# Surrogate-model predictions for real and hypothetical materials

Crystal & Symmetry & Case & Method & Remark & Result \\
\hline
LaLuO$_{3}$/LaYO$_{3}$ heterojunction grown on SrSnO$_{3}$(001) & - & - & an ML model of a dielectric-dependent hybrid with spin–orbit coupling & this method failed a lab check & VBM of the first layer relative to the second layer 0.35 eV \\
Li$_{2}$Tl$_{2}$SnTe$_{4}$ & Fmm2 & - & ML-r²SCAN+rVV10 & - & average electron effective mass 0.36 m0 \\
Cu2HgSiSe4 & Pmn21 & As on Si's site, in the growth that favours it most & ML-r²SCAN with HSE06 band edges & further charges may be stable & defect formation energy E^f for a mid-gap Fermi level 1.02 eV \\
W7N8 & Cmmm & (010) surface & an ML model of the study of adsorption in HSE06 (starting from r²SCAN's structures) & - & HSE06 ΔE$_{ads}$(H) -1.00 eV \\